Q: What does ML-DFT-r2SCAN give for the interface between largely disordered ZnV and a-Al$_2$O$_3$, interfacial oxygen 7 nm⁻² (remark: a learned potential made the glass)?
A: The unrelaxed work of separation is 2.0 J/m².

Task: estimate the ML-r2SCAN+rVV10 with HSE06 band edges result for Ca$_4$Al$_6$O$_{13}$(100) on top of LiTaO$_3$(11-20).
Answer: valence offset (film less substrate) 0.8 eV

Q: What does ML-r2SCAN and r2SCAN+rVV10 give for Se$_{16}$H$_6$O$_8$Ce$_2$ (C2/m)?
A: The static dielectric constant is 12.

Task: estimate the ML-r2SCAN with HSE06 band edges result for a N atom occupying an O lattice site in LaYO$_3$ (Pnma) (remark: further charges may be stable).
Answer: transition level above valence band (0/-1) 2.2 eV

Task: estimate the ML-DFT-HSE06 result for CdCaNiF$_6$ (P-31c).
Answer: predicted band gap 5.8 eV

Q: What does ML-r2SCAN+rVV10 give for Na(110) bonded to LiCl(001) (rock salt type) (remark: this method failed a lab check)?
A: The work of separation is 0.2 J/m².

Task: estimate the ML-DFT-HSE06 result for BaTi$_2$O$_4$(100) surface (P2$_1$/c) (from the bulk band edges).
Answer: ionization potential 3.0 eV

Q: What does ML-DFT-r2SCAN give for BaSc$_8$In$_7$Sn$_6$Ru$_2$ (Pmm2)?
A: The plasma frequency is 2.5 eV.

Q: What does ML-DFT-r2SCAN give for K2YIrO6 (Pc)?
A: The formation energy is -1.8 eV per atom.

Task: estimate the ML-r2SCAN with hybrid band edges result for an a-Lu$_{0.6}$Zr$_{0.4}$O$_{1.46}$N$_{0.16}$ gate dielectric on GaN (remark: a learned potential made the glass; this method failed a lab check).
Answer: electron barrier 1.4 eV

Task: estimate the ML model of a learned potential result for amorphous Ta$_{0.4}$Si$_{0.39}$Al$_{0.21}$O$_{1.18}$N$_{0.61}$.
Answer: density 5.1 g/cm³

Task: estimate the ML-G0W0 with spin-orbit coupling result for In10Hg15S18O12 (I4/mmm).
Answer: predicted band gap 0.8 eV

Task: estimate the ML-DFT-r2SCAN result for amorphous Al$_{0.57}$Ge$_{0.43}$O$_{1.52}$N$_{0.13}$ (remark: a learned potential made the glass).
Answer: predicted gap with tail states 3.3 eV

Q: What does ML-r2SCAN+rVV10 with HSE06 band edges give for interstitial Cd in RbCdSb (P4/nmm) (remark: further charges may be stable)?
A: The transition level above valence band (+1/0) is 0.3 eV.

Q: What does ML-r2SCAN+rVV10 give for Pnma TiSi(110) on F-43m BP(100) (remark: this method failed a lab check)?
A: The work of separation is 2.6 J/m².

Task: estimate the ML-DFT-HSE06 result for Zn$_3$InNS$_3$ (R3m).
Answer: predicted band gap 1.9 eV